Machine-learning estimates, not calculations

ML-r²SCAN+rVV10 gives cubic LuS(100) on top of tetragonal Zr2Si(101) a work of separation of 1.8 J/m².

ML-r²SCAN+rVV10 gives P4/mmm NbRu(101) on P213 FeSi(100) (remark: this method failed a lab check: work of separation) a work of separation of 4.9 J/m².

ML-r²SCAN+rVV10 gives trigonal ZrTe2(0001) on top of orthorhombic AgCuS(001) (remark: this method failed a lab check: work of separation) a work of separation of 0.5 J/m².

ML-r²SCAN+rVV10 gives P-3m1 Ta2C(01-11) on Cmcm BaPd(010) a work of separation of 1.4 J/m².

ML-r²SCAN+rVV10 predicts that cubic RuAl(111) on top of A15 W(100) has a work of separation of 6.1 J/m².

ML-r²SCAN+rVV10 predicts that α-Ga(111) on top of orthorhombic CoGe2(110) has a work of separation of 2.5 J/m².

ML-r²SCAN+rVV10 predicts that B2 ThTe(110) on top of orthorhombic LaGaO3(110) (remark: this method failed a lab check: work of separation) has a work of separation of 1.9 J/m².

ML-r²SCAN+rVV10 predicts that a Pt(001)/N-terminated MoN(11−20) (δ-MoN type) stack (remark: this method has passed no lab check, and failed one on pairs that react) has a work of separation of 2.4 J/m².

ML-r²SCAN+rVV10 gives orthorhombic CuSe2(001) on top of cubic C(100) (remark: this method failed a lab check: work of separation) a work of separation of 1.5 J/m².

ML-r²SCAN+rVV10 predicts that orthorhombic BaCeO3(001) on top of B3 AlSb(110) has a work of separation of 1.6 J/m².

ML-r²SCAN+rVV10 predicts that tetragonal Mo3B2(110) on top of cubic Ir(111) has a work of separation of 5.8 J/m².

ML-r²SCAN+rVV10 gives I4/mmm Ca4As2O(101) on R-3m KNdTe2(10-11) a work of separation of 1 J/m².

ML-r²SCAN+rVV10 predicts that hexagonal MoP(10-10) on top of cubic SrHg(110) has a work of separation of 2.2 J/m².

ML-r²SCAN+rVV10 gives tetragonal MnAl(001) on top of cubic Si(111) (remark: this method failed a lab check: work of separation) a work of separation of 3.3 J/m².

ML-r²SCAN+rVV10 predicts that orthorhombic inverse perovskite Sr3SiO(100) on top of monoclinic TiS3(001) has a work of separation of 1.4 J/m².

ML-r²SCAN+rVV10 gives Al3Sc(111) on ZrSiO4(101) (zircon structure) (remark: this method failed a lab check: a work of adhesion's change between two substrates) a work of separation of 1.3 J/m².

ML-r²SCAN+rVV10 gives face-centered cubic Au(110) on top of cubic CsAu(100) (remark: this method failed a lab check: work of separation) a work of separation of 1.5 J/m².

ML-r²SCAN+rVV10 predicts that orthorhombic Nb2C(100) on top of rhombohedral B(01-12) (remark: this method failed a lab check: work of separation) has a work of separation of 4.2 J/m².

ML-r²SCAN+rVV10 predicts that I4/mmm In(001) on Fm-3m Li2Te(111) (remark: this method failed a lab check: work of separation) has a work of separation of 0.4 J/m².

ML-r²SCAN+rVV10 gives orthorhombic Ag3Sn(001) on top of tetragonal Mo5Ge3(110) a work of separation of 2.4 J/m².

ML-r²SCAN+rVV10 gives Fm-3m Al(111) on P-3m1 MgCl2(0001) (remark: this method failed a lab check: work of separation) a work of separation of 0.2 J/m².

ML-r²SCAN+rVV10 predicts that P6/mmm ScB2(0001) on Fm-3m Ar(111) (remark: this method failed a lab check: work of separation) has a work of separation of 0.3 J/m².

ML-r²SCAN+rVV10 gives orthorhombic PdGe(011) on top of cubic CoAl(111) a work of separation of 3.8 J/m².

ML-r²SCAN+rVV10 gives F-43m TaRuSb(110) on Cc Ga2Se3(010) a work of separation of 1.7 J/m².